Surrogate-model predictions

When hexagonal zinc(0001)/rutile-type ruthenium dioxide (110) is calculated with ML-estimated r²SCAN+rVV10, the W_sep is 1.57 J/m2.